formula & symmetry & method & plasma energy [eV] \\
\hline
ZnPdAl$_{2}$Ge$_{2}$ & Pmc2$_{1}$ & ML-r²SCAN & 4.59 \\
Pt$_{4}$Mn$_{9}$Sc$_{9}$MgLa & R3m & ML-r²SCAN & 1.59 \\
ScYMn4Si4 & P4/mmm & ML-r²SCAN & 2.41 \\
Ru$_{4}$Ni$_{4}$Co$_{3}$Th$_{3}$Ac & R3m & ML-r²SCAN & 1.99 \\
Fe$_{5}$LaSi$_{2}$Ge$_{6}$ & Cm & ML-r²SCAN & 1.49 \\
Bi$_{30}$Cr$_{21}$Mn$_{7}$Ti & I-43m & ML-r²SCAN & 1.96 \\
La$_{4}$Sb$_{3}$Nb & Pmm2 & ML-r²SCAN & 1.83 \\
Au$_{3}$Sn$_{3}$NbTiCa$_{4}$ & Cmmm & ML-r²SCAN & 2.15 \\
ZnPdLa$_{6}$ & I4/mmm & ML-r²SCAN & 2.84 \\
BiInLa$_{2}$ & Cmcm & ML-r2SCAN+rVV10 & 1.77 \\
AuAgLaSi$_{2}$ & I-4m2 & ML-r²SCAN & 4.59 \\
Sn$_{3}$AgY$_{3}$ & C2/m & ML-r²SCAN & 2.09 \\
YCu$_{3}$Se$_{4}$ & P-43m & ML-r²SCAN & 2.76 \\
NdTi$_{2}$NbFeSi$_{3}$ & C2/m & ML-r²SCAN & 1.63 \\
BaCr2AsN2 & P21/m & ML-r²SCAN & 1.52 \\
CoFe$_{14}$Cr & Cmmm & ML-r²SCAN & 4.44 \\